Neural-network predictions for possibly hypothetical materials (not simulated directly).

ML-r2SCAN with spin–orbit coupling gives Ba3SrGe8O8N8 (R3m) an energy separation of the spin-split conduction bands of 0 meV.
ML-r2SCAN with spin–orbit coupling predicts that YIn3S6 (P2_1/m) has an energy separation of the spin-split conduction bands of 0 meV.
ML-r2SCAN with spin–orbit coupling gives N8H24Sn2BrP (P-1) an energy separation of the spin-split conduction bands of 0 meV.
ML-r2SCAN with spin–orbit coupling predicts that KCaCu2IBr4 (R-3m) has an energy separation of the spin-split conduction bands of 0 meV.
ML-r2SCAN with spin–orbit coupling predicts that C4H2LiN3O4 (P2_1/c) has an energy separation of the spin-split conduction bands of 0 meV.
ML-r2SCAN with spin–orbit coupling predicts that NaNiCl3 (C2) has an energy separation of the spin-split conduction bands of 2 meV.
ML-r2SCAN with spin–orbit coupling gives TlAgCd2Cl6 (R3) an energy separation of the spin-split conduction bands of 0 meV.
ML-r2SCAN with spin–orbit coupling predicts that Na2B4O7 (P-1) has an energy separation of the spin-split conduction bands of 0 meV.